Surrogate-model predictions

| Crystal | Method | Remark | Work of separation (WoS) [J/m^2] |
|---|---|---|---|
| orthorhombic PtSi(101)/orthorhombic SrSn(010) interface | ML-estimated r2SCAN+rVV10 | - | 1.6 |
| ε-Cu15Si4(110)/tetragonal HgCdTe2(100) [zincblende (110)] interface | ML-estimated r2SCAN+rVV10 | this method failed a lab check: work of separation | 1.46 |
| cubic TiRu(111)/rhombohedral KDyS2(10-11) interface | ML-estimated r2SCAN+rVV10 | this method failed a lab check: work of separation | 1.56 |
| cubic Ir3Ge7(100)/cubic LaP(100) interface | ML-estimated r2SCAN+rVV10 | this method failed a lab check: work of separation | 1.55 |